At the ML-r²SCAN level, amorphous SiO2/HfO2 with a mixed-oxide dipole layer (75% Ta, 25% U) (remark: a learned potential made the glass; this method failed a lab check; the HfO2 is largely crystalline) shows a gate threshold voltage shift of -0.27 V.